Rough figures, taken from calculations and perturbed at random

compound & symmetry & system & theory & binding energy (positive if they attract) (Fermi level at the conduction band's bottom) [eV] \\
\hline
monoclinic HfO2 & P21/c & La on Hf's site next to Mg on Hf's site & approximate DFT-HSE06 & -0.52 \\